Surrogate-model predictions

Q: What does ML-r²SCAN+rVV10 give for Ta3B2(100) covered by WSi2(001)?
A: The work of separation (WoS) is 4.9 J/m2.

Q: What does ML-r²SCAN+rVV10 give for BaSrTi2O6(110) [perovskite (100)] covered by FeP2(101)?
A: The work of separation (WoS) is 1.8 J/m2.

Task: estimate the ML-r²SCAN+rVV10 result for RuS2(100) covered by ThRh3(100) (remark: this method failed a lab check: work of separation).
Answer: work of separation (WoS) 3.1 J/m2

Task: estimate the ML-r²SCAN+rVV10 result for MgGeP2(001) covered by SrCN2(01-12).
Answer: work of separation (WoS) 0.7 J/m2

Q: What does ML-r²SCAN+rVV10 give for RuSb2(010) covered by AgGaSe2(101)?
A: The work of separation (WoS) is 0.7 J/m2.

Task: estimate the ML-r²SCAN+rVV10 result for Cmcm NbB(010) on Pm-3m NbO(100).
Answer: work of separation (WoS) 4.1 J/m2

Q: What does ML-r²SCAN+rVV10 give for BeSe(111)A covered by HfS2(0001)?
A: The work of separation (WoS) is 0.4 J/m2.

Q: What does ML-r²SCAN+rVV10 give for Ir(111) covered by TiRu(100)?
A: The work of separation (WoS) is 5.8 J/m2.

Task: estimate the ML-r²SCAN+rVV10 result for CoPt(101) covered by Ni3Se2(01-12).
Answer: work of separation (WoS) 1.8 J/m2

Task: estimate the ML-r²SCAN+rVV10 result for CsPbCl3(110) covered by PtP2(110).
Answer: work of separation (WoS) 0.6 J/m2

Task: estimate the ML-r²SCAN+rVV10 result for MgAl2O4(100) covered by Ir3Si4(100) (remark: this method failed a lab check: work of separation).
Answer: work of separation (WoS) 2.5 J/m2

Q: What does ML-r²SCAN+rVV10 give for Ba3MgNb2O9(10-12) covered by VB2(10-12) (remark: this method failed a lab check: work of separation)?
A: The work of separation (WoS) is 2 J/m2.